Surrogate-model predictions for real and hypothetical materials (not simulated directly).

formula, space group, case, theory, remark, result
C13H10O4, "P-1, triclinic", -, ML-r2SCAN+rVV10, -, hole effective mass mp* 7.0 m_0
BiIr4, I4/m, (121) surface, an ML model of the study of adsorption in HSE06+D4 (starting from r2SCAN's structures), -, HSE06-D4 adsorption energy of CO -2.32 eV
AlN(10-10) covered by Pt3Zn, -, -, ML-r2SCAN with HSE06 band edges, this method failed a lab check, n-type barrier height 3.35 eV
AlPO4, P-1, "Er on Al's site, in the growth that favours it most", ML-r2SCAN with HSE06 band edges, further charges may be stable, formation energy for EF in the middle of the band gap 1.86 eV